Rough figures, taken from calculations and perturbed at random

| Formula | System | Theory | Transition level below conduction band (0/-1) [eV] |
|---|---|---|---|
| α-Al2O3 | lanthanum substituting for aluminum next to a V_O vacancy | approximate HSE06 | 1.01 |